# Approximate values from a learned model

compound & symmetry & case & theory & remark & (0/−1) thermodynamic transition level below the conduction band edge [eV] \\
\hline
PtGeS4 & C2/m & Rh on Ge's site & ML-HSE06 & further charges may be stable & 1.0 \\